P4S13V2 [P-1] by ML-hybrid DFT (HSE06) => predicted energy gap 2.36 eV